Estimated by a model fitted to DFT

F-43m ZnTe(100) on Ia-3 Mg3P2(100) was studied in ML-estimated r2SCAN+rVV10, where its interfacial work of separation equals 1 J/m2.